Surrogate-model predictions for materials that may not exist

[ML-HSE] Ag2VO2(AsO4) (P-1), N on O's site (remark: further charges may be stable): (+/0) defect level above the top of the valence band = 0.54 eV
[ML-HSE] AsP4 (P41212), S on P's site (remark: further charges may be stable): (+/0) defect level above the top of the valence band = 1.26 eV
[ML-r2SCAN with HSE06 band edges] LuNbO4 (P2/c, No. 13), W replacing Nb (remark: further charges may be stable): (+/0) defect level above the top of the valence band = 3.79 eV
[ML-r2SCAN with HSE06 band edges] K2SrCeO4 (P2/m), K on Sr's site (remark: further charges may be stable): (+/0) defect level above the top of the valence band = 0.53 eV
[ML-r2SCAN with HSE06 band edges] BiGaIr2S6 (P21/m, No. 11), Si replacing Ga (remark: further charges may be stable): (+/0) defect level above the top of the valence band = 1.60 eV
[ML-DD-RSH-CAM] Na2YScS4 (P2/m), F on S's site (remark: further charges may be stable): (+/0) defect level above the top of the valence band = 3.27 eV
[ML-HSE] CsCdCl3 (Pnma), O on Cl's site (remark: further charges may be stable): (+/0) defect level above the top of the valence band = 1.42 eV
[ML-HSE] PbZrO3 (Pnma, No. 62), Te replacing O (remark: further charges may be stable): (+/0) defect level above the top of the valence band = 1.54 eV
[ML-r2SCAN with HSE06 band edges] cooperite (PtS), Br replacing S (remark: further charges may be stable): (+/0) defect level above the top of the valence band = 1.61 eV
[ML-r2SCAN+rVV10 with HSE06 band edges] Ca2TeSe (P4/mmm, No. 123), Se antisite on the Ca site (remark: further charges may be stable): (+/0) defect level above the top of the valence band = 0.32 eV
[ML-DD-RSH-CAM] γ-TaON, F replacing O (remark: further charges may be stable): (+/0) defect level above the top of the valence band = 3.85 eV
[ML-HSE] TaOI2 (C2/m, No. 12), Cl replacing O (remark: further charges may be stable): (+/0) defect level above the top of the valence band = 1.44 eV
[ML-HSE] MgSiAsP (Cc, No. 9), Si vacancy (remark: further charges may be stable): (+/0) defect level above the top of the valence band = 0.76 eV
[ML-r2SCAN with HSE06 band edges] Ca4LaO(BO3)3 (Cm), F on O's site (remark: further charges may be stable): (+/0) defect level above the top of the valence band = 5.20 eV
[ML-HSE] Ba5SrS6 (C2/m, No. 12), I replacing S (remark: further charges may be stable): (+/0) defect level above the top of the valence band = 3.04 eV
[ML-DD-RSH-CAM] BaSb2O6 (P-31m, No. 162), interstitial H atom (remark: further charges may be stable): (+/0) defect level above the top of the valence band = 6.18 eV
[ML-DD-RSH-CAM] SrCdIn4B4O14 (P21/m, No. 11), B interstitial (remark: further charges may be stable): (+/0) defect level above the top of the valence band = 5.29 eV
[ML-HSE] AuScSe2 (R-3m), Au on Sc's site (remark: further charges may be stable): (+/0) defect level above the top of the valence band = 0.01 eV
[ML-HSE] Sr2BN2I (P21/m), Be on B's site (remark: further charges may be stable): (+/0) defect level above the top of the valence band = 0.55 eV
[ML-r2SCAN with HSE06 band edges] Si2CN4 (P63/m, No. 176), N vacancy (remark: further charges may be stable): (+/0) defect level above the top of the valence band = 2.79 eV
[ML-r2SCAN with HSE06 band edges] ZnMoO4 (P21, No. 4), Ni replacing Zn (remark: further charges may be stable): (+/0) defect level above the top of the valence band = 1.23 eV
[ML-HSE] YSi4B18C (C2/m, No. 12), N replacing C (remark: further charges may be stable): (+/0) defect level above the top of the valence band = 1.95 eV
[ML-HSE] CuGa3As2Se2 (P-4m2, No. 115), Ga antisite on the Cu site (remark: further charges may be stable): (+/0) defect level above the top of the valence band = 0.97 eV
[ML-r2SCAN with HSE06 band edges] Sr2Bi2O7 (Imma, No. 74), O interstitial (remark: further charges may be stable): (+/0) defect level above the top of the valence band = 1.13 eV
[ML-r2SCAN with HSE06 band edges] Ga3AlN4 (Pm, No. 6), As replacing Ga (remark: further charges may be stable): (+/0) defect level above the top of the valence band = 2.55 eV
[ML-HSE] Cs2BaPb2Se4 (C2/m), Cs on Pb's site (remark: further charges may be stable): (+/0) defect level above the top of the valence band = 0.23 eV
[ML-r2SCAN with HSE06 band edges] Mg2SnGeP4 (I-4, No. 82), S replacing P (remark: further charges may be stable): (+/0) defect level above the top of the valence band = 1.44 eV
[ML-HSE] W2O4(P2O7) (Pnma, No. 62), interstitial H atom (remark: further charges may be stable): (+/0) defect level above the top of the valence band = 3.20 eV
[ML-HSE] Nb3OBr7 (P3m1), Br vacancy (remark: further charges may be stable): (+/0) defect level above the top of the valence band = 1.09 eV
[ML-HSE] Ba5Bi2O10 (Cc, No. 9), Ba antisite on the Bi site (remark: further charges may be stable): (+/0) defect level above the top of the valence band = 0.97 eV
[ML-r2SCAN with HSE06 band edges] Ta4Fe5Ge5 (I-4), Fe vacancy (remark: further charges may be stable): (+/0) defect level above the top of the valence band = 0.95 eV
[ML-r2SCAN with HSE06 band edges] AgGaSiS4 (I-4, No. 82), Fe replacing Ga (remark: further charges may be stable): (+/0) defect level above the top of the valence band = 0.25 eV